Properties predicted by machine learning for possibly hypothetical materials (not first-principles results)

ML-r2SCAN+rVV10 run on Pmn21 Ag3AsS4(010) on P63mc GaN(0001)A, fit 2 (remark: this method failed a lab check) finished: work of separation = 1.72 J/m²
ML-r2SCAN+rVV10 run on TiSi2-type RuAl2 (101)/4H-CdBr2 (0001) [4H polytype] interface, lattice match 2 (remark: this method failed a lab check) finished: work of separation = 0.27 J/m²
ML-r2SCAN+rVV10 run on cubic Ca (100)/cubic ZnS (100) interface (remark: this method failed a lab check) finished: work of separation = 2.71 J/m²
ML-r2SCAN+rVV10 run on tetragonal ZnGa2Te4 (100)/orthorhombic ScAlN2 (010) [wurtzite (10-10)] interface (remark: this method failed a lab check) finished: work of separation = 0.75 J/m²